formula	space group	case	method	ionization potential [eV]
(1 1 3)-oriented orthorhombic CsGdMgS$_{3}$ surface	Cmcm	-	ML-r²SCAN+rVV10	5.03
(11$\bar{2}$6)-oriented rhombohedral BaV$_{6}$O$_{16}$ surface	R$\bar{3}$c	-	ML-r²SCAN+U	8.01
(1 $\bar{1}$ 1)-oriented triclinic C$_{17}$H$_{14}$N$_{4}$OS surface	P$\bar{1}$	-	ML-r²SCAN+rVV10	5.36
(0 0 1)-oriented triclinic YSbS$_{4}$ surface	P$\bar{1}$	-	ML-r²SCAN	6.80
(1 1 0)-oriented cubic Y$_{2}$Ge$_{2}$O$_{7}$ surface	Fd$\bar{3}$m	-	ML-GGA-PBEsol	5.41
(1 0 1)-oriented orthorhombic YCuMgSe$_{3}$ surface	Cmcm	-	ML-r²SCAN	4.97
NiAlBO4	Pnma	(010) surface	ML-r²SCAN	5.54
(0 1 0)-oriented monoclinic Be$_{2}$BaS$_{3}$ surface	Cc	-	ML-r²SCAN+rVV10	5.35